Values estimated by a neural network for materials that may not exist:

[ML-DFT-HSE06] Mo2VTlRb4O12 (P-1): predicted band gap = 4.22 eV
[ML-DFT-r2SCAN] Bi4AlLa3 (P-43m): shear modulus = 22.8 GPa
[ML-r²SCAN+rVV10] amorphous Si54La31Zr15 oxynitride with 74% N (remark: a learned potential made the glass): Young's modulus = 129 GPa
[ML-DFT-r2SCAN] Pd24Fe15Ta16 (I-4): bulk modulus = 205 GPa